Approximate values from a learned model for real and hypothetical materials (not simulated directly)

The (100) surface of BaMg5Zn4O10 [Pna21] was studied in ML-r²SCAN, where its IP equals 4.98 eV.
Within ML-r2SCAN+rVV10, the CdSrI4 (001) surface [I41/a] is found to have an IP of 6.86 eV.
Within ML-r²SCAN, the RaOTe (100) surface [Cmce] is found to have an IP of 4.33 eV.
Within ML-r²SCAN, the ordered CaSe0.2S0.8 (211) surface [I4/mmm] is found to have an IP of 4.98 eV.
Within ML-r²SCAN, the ordered ZnSe0.5S0.5 (110) surface [F-43m] is found to have an IP of 6.10 eV.
Within ML-r²SCAN, the (1-30) surface of Li3CoFeS4 [P1] is found to have an IP of 5.03 eV.
Within ML-r2SCAN+rVV10, the KSn2O6H3 (101) surface [Pnma] is found to have an IP of 5.75 eV.
the Sn2PaCuS5 (010) surface [Cmc21] was studied in ML-r2SCAN+rVV10, where its IP equals 5.13 eV.
the Pb3SrSe4 (10-1) surface [C2] was studied in ML-r2SCAN+rVV10, where its IP equals 4.71 eV.
Within ML-r2SCAN+U, the Mo3TcRb8F20 (13-1) surface [C2/c] is found to have an IP of 3.96 eV.
Within ML-r²SCAN, the magnesium difluoride (11-24) surface [P63/mmc] is found to have an IP of 8.88 eV.
Within ML-r²SCAN, the MoYSrLiO6 (010) surface [Pc] is found to have an IP of 6.22 eV.